Surrogate-model predictions

4H-SiC, substitutional Sr on the C site immediately neighbouring Ge at a site normally held by Si | ML-predicted HSE06 | energy released by the reaction Ge_Si(0) + Sr_C(-1) → Ge_Si–Sr_C(-1) 0.27 eV
monoclinic HfO2 [P21/c], As atom occupying an O site paired with substitutional P on the Hf sublattice | ML-predicted HSE06 (remark: shallow levels aren't counted) | transition level above valence band (+2/0) 2.21 eV